# Properties predicted by machine learning for materials that may not exist

Compound, Space group, Method, Hole mass (along c) [m_e]
KCsAg2Te2, P-3m1, ML-r2SCAN+rVV10, 7.4